Properties predicted by machine learning for materials that may not exist (not calculations):

We ran ML-r2SCAN on amorphous Si54Y40Sc6 oxide (remark: a learned potential made the glass) and found that its E_form is -3.33 eV atom⁻¹.

When a film of InSe (0001) (R3m) on CaSO₄ (001) (Cmcm), lattice match 3 is calculated with ML-r2SCAN+rVV10 with HSE06 band edges, the valence band discontinuity ΔEv (positive if higher in InSe) is 2.80 eV.